Estimated by a model fitted to DFT

Zinc on the zirconium site beside a Ca_Zr substitution in monoclinic ZrO2 was studied in estimated HSE06 (remark: shallow levels aren't counted), where its (0/-1) level measured from the valence band maximum equals 1.12 eV.
Within estimated HSE06, a single Li interstitial in the first coordination shell of a single Fe interstitial in monoclinic HfO2 (remark: shallow levels aren't counted) is found to have a (+2/+1) level measured from the valence band maximum of 3.31 eV.
Li on Al's site next to a vacancy of O in α-Al2O3 was studied in ML-HSE06 (remark: shallow levels aren't counted), where its thermodynamic 0/-1 level above the valence band equals 4.63 eV.
Within surrogate HSE06, substitutional Fe on the Hf site as a nearest neighbour of Ge on the Zr sublattice in Hf0.5Zr0.5O2 in hafnia's polar orthorhombic form, with Hf and Zr in alternate (001) planes (remark: shallow levels aren't counted) is found to have a transition level above valence band (-4/-5) of 5.54 eV.